crystal  symmetry  system  functional  remark  result
Zr2CdN  P63/mmc  neutral N vacancy, N-rich  ML-r2SCAN  -  formation energy 4.74 eV
C1 Ca4 O12 Ti3  R-3c  -  ML-r2SCAN  -  static dielectric constant 41.7
iron titanium telluride FeTiTe  P4/nmm  (001)-oriented surface  an ML model of the study of adsorption in HSE06 (starting from r²SCAN's structures)  -  adsorption energy of NH3 by HSE06 -0.33 eV
dysprosium nickel boride DyNi3B2  P6/mmm  (11-21)-oriented surface  ML-r2SCAN  -  work function 3.94 eV
ThYAl2  Pnma  (110) surface  ML-r²SCAN+rVV10  -  work function 3.56 eV
Tl3USe4  P2/c  (11-1) surface  ML-r²SCAN+rVV10  -  surface energy 0.34 J/m2
H dissolved in Co (hcp) at 400 K  -  -  ML-r2SCAN  -  free energy of segregation to grain boundaries -0.20 eV
(Ba,Yb)Ox-inserted amorphous SiO2/HfO2 (inserted cations: 75% Ba, 25% Yb)  -  -  ML-r2SCAN  a learned potential made the glass; this method failed a lab check; the HfO2 is largely crystalline  threshold shift -1.164 V
beta-W  -  dilute limit of Rh doping  ML-r2SCAN  -  heat of solution from its element -0.01 eV
Sc  Im-3m  (211) surface  ML-r2SCAN  -  work function 3.24 eV
Al0.375Ga0.625As/ZnS0.4375Se0.5625 on GaAs(110)  -  -  ML-HSE06 + SOC  this method failed a lab check  electron barrier from the first layer into the second -0.35 eV
1L-MoTe2 on a Nb2CS2 electrode  -  -  ML-r²SCAN+rVV10  -  unrelaxed work of separation 0.36 J/m²
tantalum silicide TaSi2  Cmcm  interchange of one Ta atom and one Si atom, charge: 0  ML-r2SCAN  -  energy to exchange two nearby atoms 4.05 eV
interface between IrO2 and β-Ga2O3 (100)  -  -  ML-r²SCAN with HSE06 band edges  this method failed a lab check  electron barrier 1.74 eV
β-Al0.5Ga1.5O3/β-AlIn0.5Ga0.5O3 on β-Ga2O3(010)  -  -  an ML model of a dielectric-dependent hybrid + SOC  this method failed a lab check  hole barrier from the first layer into the second 0.12 eV
lithium magnesium hydride Li2Mg3H8  Cmce  -  ML-r2SCAN  -  electron effective mass 0.56 m_e
Ge/SiGe (96.875% Ge) heterojunction on GaAs(110)  -  -  ML-HSE06 + SOC  this method failed a lab check  hole barrier from the first layer into the second 0.01 eV
Na1 Sb1 Se2  P-1  interchange of one Na atom and one Sb atom, charge: 0  ML-r²SCAN+rVV10  -  energy to exchange two nearby atoms 0.50 eV
lithium strontium yttrium telluride LiSrYTe3  Cmcm  (131)-oriented surface  ML-r²SCAN+rVV10  -  surface energy 0.53 J/m2
aluminum molybdenum oxide Al2MoO6  P42/mnm  nickel-on-molybdenum substitution (Ni_Mo)  ML-DD-RSH-CAM  further charges may be stable  transition level above valence band (0/-1) 0.91 eV
strontium bismuth sulfide Sr4Bi2S  C2/m  -  ML-r²SCAN+rVV10  -  formation energy -1.39 eV/atom
TiSn6F16  C2/c  -  ML-r²SCAN+rVV10  -  electron effective mass 22.3 m_e
In3SnPd3Pt3 intermetallic  C2/m  -  ML-r2SCAN  -  shear modulus 38.7 GPa
lanthanum yttrium titanium oxide LaYTiO5  P1  -  ML-r²SCANh  -  estimated band gap 4.44 eV